Estimated by a model fitted to DFT

Formula  Symmetry  System  Theory  Result
alpha-aluminium oxide  -  complex of Ge replacing Al and Nb replacing Al  surrogate HSE06  association energy (> 0 is attractive) for Ge_Al⁻ + Nb_Al²⁻ → (Ge_Al–Nb_Al)³⁻ 0.64 eV
hexagonal lanthanum(III) oxide  -  complex of C replacing La and Cd replacing La  ML-HSE06  association energy (> 0 is attractive) for C_La²⁺ + Cd_La⁺ → (C_La–Cd_La)³⁺ 0.81 eV
wurtzite gallium mononitride  P63mc  complex of a Be interstitial and a F interstitial  surrogate HSE06  association energy (> 0 is attractive) for neutral pair from neutral constituents 4.14 eV
α-quartz silicon(IV) oxide  P3221  complex of Hf replacing Si and a C interstitial  ML-predicted HSE06  association energy (> 0 is attractive) for Hf_Si⁰ + C_i⁻ → (Hf_Si–C_i)⁻ 1.09 eV